Rough figures, taken from calculations and perturbed at random

| Formula | Space group | Case | Theory | Result |
|---|---|---|---|---|
| aluminum nitride | - | defect pair of a Be-on-Al substitution and a Li-on-Al substitution (Be_Al–Li_Al) | approximate HSE | transition level below conduction band (0/-1) 5.01 eV |
| HZO | Pc, #7 | defect pair of a F-on-O substitution and an Y-on-Hf substitution (F_O–Y_Hf), ordered arrangement of the alloy atoms | approximate HSE | transition level below conduction band (+1/0) 4.79 eV |